Learned estimates of DFT results for real and hypothetical materials:

ML-r2SCAN+rVV10 run on Ag12Zn12MgBi11Se36 in Cm finished: modulus of elasticity in shear = 14 GPa
ML-DFT (r2SCAN) run on SnAs₂ in Pmc2₁, no. 26 finished: modulus of elasticity in shear = 13 GPa
ML-DFT (r2SCAN) run on ordered LaGa₀.₅Al₁.₅ in P6₃/mmc, no. 194 finished: modulus of elasticity in shear = 47 GPa
ML-r2SCAN+U run on SrCo₂P₃O₉ in P4mm, no. 99 finished: modulus of elasticity in shear = 39 GPa